Surrogate-model predictions

Crystal	Symmetry	System	Method	Migration barrier [eV]
NiSi2	Fm-3m	Lu migration by the vacancy mechanism, fluorite-type, on Si's site, paired with a vacancy of Si	ML-predicted DFT-r2SCAN	2.11
SrTiO3	I4/mcm	Se migration by the vacancy mechanism, tetragonal, on O's site, paired with a vacancy of O, charge +2	ML-predicted DFT-r2SCAN	1.17
ZrO₂	P2₁/c	interstitial niobium (Nbᵢ) diffusion, monoclinic, +5 charge state	ML-predicted DFT-r2SCAN	2.15
ZrSiO4	I41/amd	Nb migration by the interstitial mechanism, zircon-type, charge +3	ML-predicted DFT-HSE06	0.6
SiC	P6₃mc	migration of the Ba_Si–V_Si pair, 4H, +2 charge state	ML-estimated DFT-HSE06	5.64
Al₂O₃	R3̄c	interstitial chlorine (Clᵢ) diffusion, corundum, +3 charge state	estimated DFT-HSE06	2.85
TiO₂	I4₁/amd	migration of the Zn_Ti–V_Ti pair, anatase, -6 charge state	surrogate DFT-HSE06	2.12
BeO	P6₃mc	interstitial arsenic (Asᵢ) diffusion, wurtzite, +5 charge state	ML-predicted DFT-r2SCAN	3.47
C	Fd-3m	Fe migration by the vacancy mechanism, diamond-cubic, on C's site, paired with a vacancy of C, charge 0	estimated DFT-r2SCAN	7.83
GeO₂	P4₂/mnm	interstitial tungsten (Wᵢ) diffusion, rutile, +4 charge state	ML-estimated DFT-HSE06	2.14
SiGe	F4̄3m	interstitial zinc (Znᵢ) diffusion, ordered zinc-blende, +1 charge state	ML-predicted DFT-r2SCAN	0.42
GaAs	-	interstitial germanium (Geᵢ) diffusion, -2 charge state	surrogate DFT-r2SCAN	0.93
Cu2O	Pn-3m	Sr migration by the interstitial mechanism, cuprite, charge +2	estimated DFT-r2SCAN	0.48
InGaZnO₄	P2/m	interstitial niobium (Nbᵢ) diffusion, ordered crystalline, +3 charge state	surrogate DFT-HSE06	1.2
Y₃Al₅O₁₂	Ia3̄d	migration of the C_O–V_O pair, garnet, -2 charge state	ML-predicted DFT-r2SCAN	3.6
AlN	-	interstitial magnesium (Mgᵢ) diffusion, neutral	ML-DFT-r2SCAN	1.2
SnO2	P42/mnm	Co migration by the interstitial mechanism, rutile, charge +1	ML-predicted DFT-r2SCAN	0.51
GaP	-	interstitial tantalum (Taᵢ) diffusion, +1 charge state	ML-DFT-r2SCAN	1.61